Machine-learning estimates, not calculations

| Formula | Space group | Case | Method | Result |
|---|---|---|---|---|
| monoclinic HfO2 | P2_1/c, No. 14 | La replacing Hf paired with interstitial vanadium | surrogate HSE06 | pair binding energy (La_Hf′ + vanadium_i′ ⇌ (La_Hf-vanadium_i)′′, energy cost of separating the pair) 0.16 eV |
| InGaZnO4 | P2/m | B-on-Ga substitution in the first coordination shell of the Al_Ga substitutional defect, an ordered alloy | surrogate HSE06 | neutral-state association energy 0.03 eV |
| zinc-blende SiGe | F-43m | nearest-neighbour configuration of Be occupying one Ge site and a single Pt atom replacing Si, an ordered alloy | ML-estimated HSE06 | binding energy (attraction positive) for Be_Ge(-2) + Pt_Si(0) → Be_Ge–Pt_Si(-2) 0.4 eV |
| C | Fd-3m | Fe at an interstitial site and substitutional Ge on the C site on neighbouring sites | ML-estimated HSE06 | binding energy (positive if they attract) (Ge_C(0) + Fe_i(+2) → Ge_C–Fe_i(+2)) 0.37 eV |
| cubic Sc2O3 | Ia-3 | Ca-on-Sc substitution paired with the O monovacancy at nearest-neighbour distance | ML-HSE06 | pair binding energy at total charge 0 0.45 eV |
| beta-Ga2O3 | - | nearest-neighbor pair of a Cr atom at an interstitial site and Sc at a Ga site | estimated HSE06 | binding energy (positive if they attract) (between neutral defects) 0.18 eV |
| 3C-SiC | F-43m | complex of Li at an interstitial site and Sn on the Si sublattice at nearest-neighbour separation | ML-predicted HSE06 | binding energy evaluated at mid-gap 0.13 eV |
| 2H-WS2 | - | extra Cr atom between lattice sites with the Re-on-W substitution as its nearest neighbour | ML-HSE06 | pair binding energy for a Fermi level at mid-gap 0.38 eV |